Compound	Space group	Case	Theory	Remark	Result
lanthanum oxide (0001) with a nickel (111) overlayer	-	-	ML-r2SCAN+rVV10 with HSE06 band edges	-	n-type Schottky barrier 2.14 eV
monoclinic Hf<sub>8</sub>SnTe<sub>7</sub>Se<sub>32</sub>	C2/m	absolute temperature 300 K	ML-r²SCAN	-	isotope-pure lattice thermal conductivity (LTC) 1.96 W/m-K
a-SiO<sub>2</sub>/a-HfO<sub>2</sub> interface with Lu–Sn oxide interlayer (cation ratio 75:25)	-	-	ML-r²SCAN	a learned potential made the glass; this method failed a lab check; the HfO2 is largely crystalline	change in threshold voltage -0.201 V
tetragonal Sr<sub>2</sub>ZnGe<sub>2</sub>OSe<sub>6</sub>	P-42<sub>1</sub>m	-	ML-r²SCAN	-	bulk modulus B 40.8 GPa